At the ML-DFT (r2SCAN) level, a (010)-oriented AlCu₄Sr surface (Cmmm) shows a specific surface energy of 1.00 J m-2.

According to ML-r2SCAN+rVV10, SrTeF (C2/m) (at 300 K) has a κ_lat without phonon-isotope scattering of 2.25 W m-1 K-1.

At the ML-r2SCAN+rVV10 level, an Al(001)/B-type pentoxide-type Nb₂O₅(100) stack (remark: this method failed a lab check) shows a W_sep of 1.38 J m-2.

According to ML-DFT (r2SCAN), O₉Sb₂Te₂ (P1̄) has an effective mass of holes of 3.4 m_e.

According to ML-r2SCAN+rVV10 with HSE06 band edges, a CaO(100)/BaMg₂Sb₂(101̄1) heterostructure has a ΔEv (CaO relative to BaMg₂Sb₂) of -2.70 eV.

At the ML-DFT (r2SCAN) level, a crystalline Hf₃AlC₄ gate electrode on amorphous Al₂O₃ (remark: a learned potential made the glass; this method failed a lab check) shows an effective workfunction Φ_eff of 3.65 eV.

According to ML-r2SCAN with HSE06's shift, amorphous Si66Mg23P11 oxide (remark: a learned potential made the glass; this method failed a lab check) has a predicted optical band gap (Tauc) of 6.76 eV.

According to ML-DFT (r2SCAN), a Ru₃Cu gate electrode on amorphous HfSiO₄ (remark: a learned potential made the glass) has a work of adhesion Wad for rigid separation of 1.03 J m-2.

At the ML-r2SCAN+rVV10 level, LiNS (Pbca) shows a shear modulus μ of 19.1 GPa.

According to ML-r2SCAN+rVV10, amorphous Sb₄₇Ge₁₂Ga₄₁ (remark: a learned potential made the glass) has a formation energy E_f of 0.04 eV per atom.

At the ML-DFT (r2SCAN) level, Ca₇Ge₄O₃PaS₁₄ (P6₃/mmc) shows an optical dielectric constant of 5.00.

At the ML-HSE06+SOC level, ZnCdSe (Zn fraction 0.3125)/InAsP (P fraction 0.8125) on Ge₀.₉₃₇₅Sn₀.₀₆₂₅(110) (remark: this method failed a lab check) shows a ΔEc (InAs₀.₁₈₇₅P₀.₈₁₂₅ relative to Zn₀.₃₁₂₅Cd₀.₆₈₇₅Se) of 0.16 eV.

At the ML-hybrid DFT (HSE06) level, a (110)-oriented MgSe surface (F4̄3m) (from the bulk band edges) shows an ionization potential of 6.89 eV.

At the ML-DFT (r2SCAN) level, Ga₉Mg₂Pt₅SnSr₆ (Pbam) shows a formation energy per atom of -0.75 eV per atom.

According to ML-r2SCAN+rVV10, single-layer PtSe₂ supported on IrO₂(110) has a work of adhesion W_adh for rigid separation of 0.77 J m-2.

According to ML-r2SCAN+rVV10, F₂₈N₂O₂Si₁₈ (P1̄) has a predicted VBM–CBM gap of 2.43 eV.

According to ML-r2SCAN+rVV10, C20H18Cr (P21/c) has a predicted VBM–CBM gap of 1.87 eV.

At the ML model of a dielectric-dependent hybrid+SOC level, Ca₀.₅Pb₀.₅Zr₀.₅Hf₀.₅O₃/La₀.₅Bi₀.₅InO₃ on KTaO₃(001) (remark: this method failed a lab check) shows a ΔEv (Ca₀.₅Pb₀.₅Zr₀.₅Hf₀.₅O₃ relative to La₀.₅Bi₀.₅InO₃) of 0.17 eV.

According to ML-DFT (r2SCAN), amorphous Si94La6 oxynitride with 30% N (remark: a learned potential made the glass) has a predicted bandgap with tail states of 3.41 eV.

At the ML-r2SCAN with HSE06 band edges level, Be on B's site in BaAl(BO3)F2 (P-62c) (remark: further charges may be stable) shows a (0/−) acceptor level above the valence band of 2.02 eV.

According to ML-r2SCAN+rVV10, a (130)-oriented AlBrTe surface (Pnnm) has an ionization potential of 6.41 eV.

According to ML-hybrid DFT (HSE06), a (011̄2)-oriented F₆HgIr surface (R3̄) (from the bulk band edges) has an ionization potential of 8.83 eV.

At the ML-r2SCAN+rVV10 and HSE06 level, Cl₆Na₂Ta (Fm3̄m) shows an optical dielectric constant of 3.17.

At the ML-r2SCAN+rVV10 level, GaLiO₅U (P2₁/c) shows a K0 of 83 GPa.

According to ML-r2SCAN+rVV10 with HSE06 band edges, Pm-3m CuAu3(111) on Fm-3m RbF(100), fit 2 (remark: this method failed a lab check) has an electron injection barrier of 4.19 eV.

According to ML-r2SCAN+D3, amorphous As₁₂Ge₁₉Te₆₉ (remark: a learned potential made the glass) has a predicted E_gap (excl. tail states) of 0.95 eV.

At the ML-DFT (r2SCAN) level, CaIO₂Pu (P2₁/m) shows a CBM effective mass of 7.6 m_e.

According to ML-DFT (r2SCAN), amorphous Si₀.₇₂La₀.₂₄Y₀.₀₄O₁.₃₅₃N₀.₃₃₈ (remark: a learned potential made the glass) has an energy of formation of -2.74 eV per atom.

At the ML-r2SCAN+rVV10 with HSE06 band edges level, a Bi₂O₂Se(101)/Pb₂ZrTiO₆(110) [perovskite (100)] heterostructure shows a ΔEv (Bi₂O₂Se relative to Pb₂ZrTiO₆) of 0.68 eV.

According to ML-r2SCAN with HSE06 band edges, the interface between Pd₃B and InAs(110) (remark: this method failed a lab check) has an electron injection barrier of -0.37 eV.

At the ML-r2SCAN+rVV10 level, amorphous Sb₃₁Ge₂₂S₄₇ (remark: a learned potential made the glass) shows a formation energy E_f of -0.13 eV per atom.

According to ML-DFT (r2SCAN), Al₁₀Co₈Mn₉ (I4mm) has a K0 of 130 GPa.